These calculated values have been blurred a little, so none is exact

| formula | space group | system | functional | remark | result |
|---|---|---|---|---|---|
| SiC | F-43m | B migration by the interstitial mechanism, 3C, charge +3 | approximate HSE06 | - | E_mig for 3D diffusion 3.11 eV |
| zinc-blende ZnS | - | interstitial Ge (Geᵢ) diffusion, q=+2 | approximate r²SCAN | The lowest form's or the saddle's largest moves, in the smaller cell and then in HSE06, add up to over 0.8 Å, so HSE06's value is less sure | E_mig for 3D diffusion 0.61 eV |
| bromellite (beryllia) | - | B_Be-V_Be pair | approximate HSE06 | - | E_bind (B_Be⁻ + V_Be²⁻ → (B_Be–V_Be)³⁻, energy cost of separating the pair) -0.68 eV |
| cubic boron arsenide | F4̄3m, No. 216 | Be_B-Si_As pair | approximate HSE06 | - | E_bind (Be_B⁻ + Si_As⁻ + h⁺ → (Be_B–Si_As)⁻, energy cost of separating the pair) -0.29 eV |
| zinc(II) oxide | - | interstitial Mn (Mnᵢ) diffusion, q=+2, unpaired electrons: 5 | approximate r²SCAN | - | E_mig for 3D diffusion 0.58 eV |
| zinc-blende SiGe | F4̄3m, No. 216 | B_Si-B_Si pair, ordered alloy | approximate HSE06 | B_Si–B_Si(-2) can rearrange into a lower defect; B_Si(-1) can rearrange into a lower defect | E_bind (neutral pair from neutral constituents, energy cost of separating the pair) -0.5 eV |
| corundum aluminium oxide | - | vacancy-assisted diffusion of substitutional Ca on Al sites, q=-4 | approximate r²SCAN | 2 of the search's elastic bands or relaxations gave no result, which could hide a lower path; The guest and the vacancy have formal charges of one sign, so they may repel, and be kept together only by the definition | Em in the (0 0 1) plane 2.27 eV |
| aluminum nitride | - | Li_Al-Mg_Al pair | approximate HSE06 | - | E_bind (neutral pair from neutral constituents, energy cost of separating the pair) 0.68 eV |
| monoclinic gallia | - | Ca_Ga-Hf_Ga pair | approximate HSE06 | - | E_bind (Ca_Ga⁰ + Hf_Ga⁺ → (Ca_Ga–Hf_Ga)⁺, energy cost of separating the pair) 0.11 eV |
| baddeleyite-type hafnium dioxide | - | Y_Hf-Cuᵢ pair | approximate HSE06 | - | E_bind (Y_Hf⁻ + Cuᵢ²⁺ → (Y_Hf–Cuᵢ)⁺, energy cost of separating the pair) 0.82 eV |
| zinc-blende CdTe | F-43m | Ga on Cd's site next to a vacancy of Cd | approximate HSE06 | - | E_bind (Ga_Cd⁺ + V_Cd²⁻ → (Ga_Cd–V_Cd)⁻, energy cost of separating the pair) 0.63 eV |
| α-quartz silicon dioxide | - | Hᵢ-Oᵢ pair | approximate HSE06 | - | E_bind (Hᵢ⁺ + Oᵢ⁻ → (Hᵢ–Oᵢ)⁰, energy cost of separating the pair) 2.41 eV |